Crystal	Space group	Method	Bulk modulus [GPa]
InTi4Ge2AsO16	Cmmm	ML-r²SCAN+rVV10	239